Machine-learning estimates, not calculations

[ML-predicted r2SCAN+rVV10] tetragonal NbPd3 (112)/monoclinic molybdenum dioxide (10-1) interface: work of separation = 2.45 J m-2
[ML-predicted r2SCAN+rVV10] hexagonal zinc (0001)/silica (100) [P41212] interface (remark: this method failed a lab check: work of separation): work of separation = 1.42 J m-2
[ML-predicted r2SCAN+rVV10] cubic Pd3Sn (110)/C15 ZrW2 (110) interface: work of separation = 5.18 J m-2
[ML-predicted r2SCAN+rVV10] cubic MgAg (100)/cubic zinc sulfide (100) interface (remark: this method failed a lab check: work of separation): work of separation = 1.25 J m-2
[ML-predicted r2SCAN+rVV10] hexagonal tantalum disilicide (0001)/fcc nickel (111) interface: work of separation = 4.71 J m-2
[ML-predicted r2SCAN+rVV10] Cmcm YGe3(001) on Fd-3m Ti2C(111): work of separation = 3.52 J m-2
[ML-predicted r2SCAN+rVV10] hexagonal scandium diboride (10-11)/hexagonal BaAgP (0001) interface (remark: this method failed a lab check: work of separation): work of separation = 0.77 J m-2
[ML-predicted r2SCAN+rVV10] orthorhombic barium zinc fluoride (010)/orthorhombic nickel ferrite (100) [spinel (110)] interface: work of separation = 0.88 J m-2